{"formula": "cubic TbHg(110)/orthorhombic HfGeTe4(010) stack", "xc": "ML-r2SCAN+rVV10 with HSE06 band edges", "remark": "this method failed a lab check; 4f levels left out", "electron barrier height [eV]": 0.21}
{"formula": "Li(110)/ZnAl2O4(001) (spinel structure) interface", "xc": "ML-r2SCAN+rVV10 with HSE06 band edges", "electron barrier height [eV]": 1.14}
{"formula": "glassy Al2O3-HfO2-La2O3 (molar ratio 49.6:34.7:15.7)", "xc": "ML-r2SCAN+rVV10", "remark": "a learned potential made the glass", "Young's modulus E [GPa]": 125}
{"formula": "cubic ZrO2(110) on an α-CdP2(100) substrate", "xc": "ML-r2SCAN+rVV10 with HSE06 band edges", "VBM of ZrO2 relative to CdP2 [eV]": -2.55}
{"formula": "amorphous Ge94Ti6 oxide", "xc": "ML-r2SCAN+rVV10", "remark": "a learned potential made the glass", "gravimetric density [g/cc]": 3.57}
{"formula": "RuNiN4", "sg": "P2/m", "case": "(10-1) surface", "xc": "an ML model of the study of adsorption in HSE06 (starting from r2SCAN's structures)", "HSE06 ΔE_ads(H) [eV]": -0.32}
{"formula": "orthorhombic Ra(SbCl6)2", "sg": "Cmcm, No. 63", "xc": "ML-HSE06", "estimated band gap Eg [eV]": 2.84}
{"formula": "glassy Te61Al24Ag15", "xc": "ML-r2SCAN+rVV10", "remark": "a learned potential made the glass", "gravimetric density [g/cc]": 5.53}
{"formula": "GdSc3O6", "sg": "Ibca", "case": "(011) surface, from the bulk band edges", "xc": "ML-r2SCAN+U", "ionisation energy [eV]": 5.62}
{"formula": "monoclinic S15H10BrNO2", "sg": "Cc, No. 9", "xc": "ML-r2SCAN+rVV10", "conduction-band effective mass [m_e]": 5.5}
{"formula": "cubic Na3Au", "sg": "Pm-3m, No. 221", "xc": "ML-r2SCAN", "estimated band gap Eg [eV]": 0.00}
{"formula": "glassy Ta2O5-Bi2O3-ZnO (molar ratio 36:24:40)", "xc": "ML-r2SCAN with HSE06's shift", "remark": "a learned potential made the glass; this method failed a lab check", "estimated optical gap E_opt from Tauc extrapolation [eV]": 4.09}
{"formula": "orthorhombic Zr2Sc3Zn4Ag6Au5", "sg": "Pmmn, No. 59", "xc": "ML-r2SCAN+rVV10", "heat of formation [eV per atom]": -0.41}
{"formula": "AlBr", "sg": "P213", "xc": "ML-HSE06", "estimated band gap Eg [eV]": 1.69}
{"formula": "ZrNiGe", "sg": "Pnma", "case": "(210) surface", "xc": "ML-RPBE", "RPBE-calculated hydrogen adsorption energy ΔE_H* [eV]": -0.72}
{"formula": "amorphous Si13V7S80", "xc": "ML-HSE06", "remark": "a learned potential made the glass", "estimated Eg excluding tail states [eV]": 2.74}
{"formula": "(100) tetragonal K2CdSnO4 surface", "sg": "I-4, No. 82", "case": "from the bulk band edges", "xc": "ML-r2SCAN", "ionisation energy [eV]": 5.90}
{"formula": "glassy Se79Sn12Te6As3", "xc": "ML-r2SCAN+rVV10", "remark": "a learned potential made the glass", "Young's modulus E [GPa]": 14.4}
{"formula": "tetragonal Sc2Sb", "sg": "P4/nmm, No. 129", "xc": "ML-r2SCAN", "modulus of rigidity [GPa]": 46.0}
{"formula": "Os(0001)/MgAl2O4(001) (spinel structure) interface", "xc": "ML-r2SCAN+rVV10 with HSE06 band edges", "electron barrier height [eV]": 3.67}
{"formula": "(001) monoclinic Pt2InAsTe2 surface", "sg": "P21, No. 4", "xc": "ML-r2SCAN", "ionisation energy [eV]": 5.10}
{"formula": "interface of InAs1−xSbx (x = 0.0625) with In0.9375Al0.0625As0.25P0.75, pseudomorphic on In0.0625Al0.75Ga0.1875As(110)", "xc": "ML-HSE06 + SOC", "remark": "this method failed a lab check", "VBM of InAs0.9375Sb0.0625 relative to In0.9375Al0.0625As0.25P0.75 [eV]": 0.62}
{"formula": "orthorhombic EuCd2", "sg": "Imma, No. 74", "xc": "ML-HSE06", "estimated band gap Eg [eV]": 0.00}
{"formula": "LaScO3/SrZr0.5Sn0.5O3 on KTaO3(001)", "xc": "an ML model of a dielectric-dependent hybrid + SOC", "remark": "this method failed a lab check", "CBM of SrZr0.5Sn0.5O3 relative to LaScO3 [eV]": -0.01}
{"formula": "monoclinic BaTeO4 (barium tellurate)", "sg": "P2/c, No. 13", "case": "(010) facet", "xc": "ML-r2SCAN", "ionisation energy [eV]": 5.96}
{"formula": "cubic NaCu3S2", "sg": "Fd-3m, No. 227", "xc": "ML-r2SCAN+rVV10", "conduction-band effective mass [m_e]": 0.39}
{"formula": "cubic V3Te", "sg": "Pm-3n, No. 223", "xc": "ML-r2SCAN", "remark": "without LO-TO splitting", "top zone-centre optical mode [cm⁻¹]": 298}
{"formula": "tetragonal Mg14TiSe16", "sg": "P-42m, No. 111", "xc": "ML-r2SCAN+rVV10", "modulus of rigidity [GPa]": 14.6}
{"formula": "orthorhombic SrMgF4 (strontium magnesium tetrafluoride)", "sg": "Cmc21, No. 36", "case": "Se_F", "xc": "ML-r2SCAN with HSE06 band edges", "remark": "further charges may be stable", "(0/1−) CTL above the VBM [eV]": 4.67}
{"formula": "Cd0.875Mg0.125Se/In0.6875Al0.3125As on InP(001)", "xc": "ML-HSE06 + SOC", "remark": "this method failed a lab check", "CBM of In0.6875Al0.3125As relative to Cd0.875Mg0.125Se [eV]": 0.22}
{"formula": "Rb2(H3PO4)(TeO4)", "sg": "Pc", "xc": "ML-r2SCAN", "remark": "without LO-TO splitting", "top zone-centre optical mode [cm⁻¹]": 3160}
{"formula": "rhombohedral TlFe2V3O12", "sg": "R-3c, No. 167", "xc": "ML-r2SCAN", "estimated band gap Eg [eV]": 1.72}